Estimates, from a fitted model

Table. ML-estimated energy gap [eV].
KAg₀.₀₄Cu₀.₉₆MnS₂: 2.2
C4 Cu1 Eu1 Si1: 1.7
Mo₃C₉S₂₁.₉₅O₀.₀₅ (P-3): 2.4
Mo₀.₉₅W₀.₀₅S₀.₂₈Se₁.₇₂: 1.6
B12MnO20: 3.3
LiNb₀.₅₁Ta₀.₄₉O₃: 4.0
Ca0.43Sr0.57MnO3: 1.5
Ce3 O10 Rb1 Ta2: 2.7
Cu2 Mn1 O4 Zn1 (P2/m): 1.5
Mg2As1.8Sb0.2S5: 2.3
K2 Mg1 S2: 3.9
Lu2 S4 Sr1: 3.0
La3 N5 O2 Ta2: 1.7
Ca2 Gd1 Nb1 O6: 4.1
Ba₃Sr₀.₉₈Ca₀.₀₂RhO₆: 0.9
Gd1 Li1 S4 Si1 (Ama2): 3.6
YGd2ClO4: 5.2
BaAl₀.₇₅Ga₀.₂₅SiH: 0.69
Fe0.99Ru0.01P4: 0.28
Na2 Se8 Sn3 Zn1: 2.0
Ag₀.₉₈Cu₀.₀₂GaS₂: 2.6
Cl8 Co1 Na1 Rb2 Sm1: 3.4
Ba2 Ge2 Mn1 O7: 3.6
K₃NaSn₃O₀.₆₄Se₇.₃₆: 2.2
GaSb₀.₄₄As₀.₅₆: 0.78
K₆Ta₁.₅Nb₂.₅S₂₅: 2.0
Fe1 Ge1 Mg2 S5: 2.0
Sm₀.₀₂Pr₁.₉₈O₃: 4.0
Bi2 Br8 Hg3 Se2: 2.6
Ge₀.₈Si₀.₂O₂: 5.5
Zn0.69Hg0.31Se: 1.3
Na2 Ni1 S8 Sn3: 1.5